Estimates from a network trained on simulations for real and hypothetical materials

When BaScNi<sub>4</sub>As<sub>4</sub> (001) (space group P4/mmm) is calculated with an ML model of the study of adsorption in HSE06 (starting from r²SCAN's structures), the adsorption energy of OH by HSE06 is -0.9 eV. When Zr<sub>5</sub>Al<sub>3</sub>Nb (10-10) (space group P6<sub>3</sub>/mcm) is calculated with ML-r2SCAN meta-GGA, the adsorption energy of H by r2SCAN is -1.1 eV. We ran ML-RPBE on Y<sub>3</sub>AlN (100) (space group Pm-3m) and found that its adsorption energy of N by RPBE is -2.6 eV. When BaMgSnS<sub>4</sub> (132) (space group Fdd2) is calculated with an ML model of the study of adsorption in HSE06+D4 (starting from r²SCAN+rVV10's structures), the adsorption energy of S by HSE06+D4 is 0.1 eV. When the (110) surface of Pd2CuH2 (space group I4/mmm) is calculated with ML-RPBE, the adsorption energy of OH by RPBE is 0.4 eV. When MgNi<sub>4</sub>In (131) (space group Cmmm) is calculated with ML-r2SCAN meta-GGA, the adsorption energy of CH3 by r2SCAN is 0.4 eV. We ran ML-RPBE on the (151) surface of TaNbW14 (space group Cmmm) and found that its adsorption energy of C by RPBE is 0.9 eV. When Mn<sub>3</sub>Te (211) (space group I-4) is calculated with an ML model of the study of adsorption in HSE06 (starting from r²SCAN's structures), the adsorption energy of S by HSE06 is -1.9 eV. When the (20-21) surface of SrPd6As4 (space group P-6m2) is calculated with ML-RPBE, the adsorption energy of CO by RPBE is -1.0 eV. When W<sub>2</sub>Y (001) (space group I4<sub>1</sub>/amd) is calculated with ML-r2SCAN meta-GGA, the adsorption energy of H by r2SCAN is -0.8 eV. When Sc<sub>4</sub>GeTeSe<sub>2</sub> (001) (space group P2/m) is calculated with an ML model of the study of adsorption in HSE06 (starting from r²SCAN's structures), the adsorption energy of OH by HSE06 is -1.5 eV. We ran ML-r2SCAN meta-GGA on HfSc<sub>2</sub>Ti<sub>2</sub>Re (0001) (space group P-3m1) and found that its adsorption energy of OOH by r2SCAN is 1.4 eV. We ran ML-RPBE on the (100) surface of Ti3Ir (space group Pm-3n) and found that its adsorption energy of N by RPBE is -2.5 eV. We ran ML-r2SCAN meta-GGA on Fe<sub>3</sub>RuB<sub>16</sub> (10-2) (space group P2/m) and found that its adsorption energy of H2O by r2SCAN is -0.7 eV. When Mg<sub>5</sub>PdGa<sub>4</sub> (001) (space group P4/mmm) is calculated with an ML model of the study of adsorption in HSE06 (starting from r²SCAN+rVV10's structures), the adsorption energy of CO by HSE06 is -0.4 eV. When ZrNb<sub>2</sub>Ge<sub>3</sub> (010) (space group Pnma) is calculated with ML-r2SCAN meta-GGA, the adsorption energy of F by r2SCAN is -1.6 eV. When Ti<sub>4</sub>CoTe<sub>2</sub> (112) (space group I4/mcm) is calculated with ML-r2SCAN meta-GGA, the adsorption energy of F by r2SCAN is -2.7 eV. We ran ML-r2SCAN meta-GGA on Ba<sub>8</sub>Zr<sub>4</sub>Pd<sub>8</sub>Pt<sub>3</sub> (51-1) (space group C2/m) and found that its adsorption energy of H by r2SCAN is -0.7 eV. When the (001) surface of Er2Ni2Cd (space group Cmmm) is calculated with an ML model of the study of adsorption in HSE06+D4 (starting from r²SCAN's structures), the adsorption energy of O by HSE06+D4 is -2.6 eV. When the (101) surface of AcTh2Ru3 (space group Pmmn) is calculated with ML-r2SCAN meta-GGA, the adsorption energy of F by r2SCAN is -2.6 eV. We ran an ML model of the study of adsorption in HSE06+D4 (starting from r²SCAN's structures) on LaIr (0001) (space group R-3m) and found that its adsorption energy of OH by HSE06+D4 is -1.7 eV. When HfSiO<sub>4</sub> (010) (space group C2/c) is calculated with an ML model of the study of adsorption in HSE06+D4 (starting from r²SCAN's structures), the adsorption energy of H by HSE06+D4 is 1.6 eV. When a (100)-oriented PbMg3N surface (space group Pm-3m) is calculated with ML-r2SCAN meta-GGA, the adsorption energy of F by r2SCAN is -2.3 eV. We ran ML-RPBE on Pr<sub>3</sub>Ni<sub>4</sub>Au<sub>4</sub> (100) (space group I-43m) and found that its adsorption energy of H by RPBE is -0.5 eV.